## As2CdK4 in C222_1, orthorhombic, (010) surface plane, from the bulk band edges
ML-hybrid DFT (HSE06) results
electron affinity (EA): 1.34 eV

## GeIn2Te4 in P-3m1, trigonal, (0001) surface plane, from the bulk band edges
ML-hybrid DFT (HSE06) results
electron affinity (EA): 4.21 eV

## Ba3Fe4O24V6 in P-1, triclinic, (001) surface plane, from the bulk band edges
ML-hybrid DFT (HSE06) results
electron affinity (EA): 3.96 eV

## Ag5F13Hf2 in P1, triclinic, (001) surface plane, from the bulk band edges
ML-DFT (r2SCAN) results
electron affinity (EA): 4.54 eV

## Al2Cu2Se3Te in C2, monoclinic, (001) surface plane, from the bulk band edges
ML-DFT (r2SCAN) results
electron affinity (EA): 3.88 eV

## Bi2Te3 in C2/m, monoclinic, (001) surface plane, from the bulk band edges
ML-hybrid DFT (HSE06) results
electron affinity (EA): 4.67 eV

## K2NaGaO4 in Fddd, (001) surface, from the bulk band edges
ML-r²SCAN+U results
electron affinity (EA): -0.01 eV

## Nd2O4Sr in Cmcm, orthorhombic, (110) surface plane, from the bulk band edges
ML-DFT (r2SCAN) results
remark: 4f levels left out
electron affinity (EA): 1.02 eV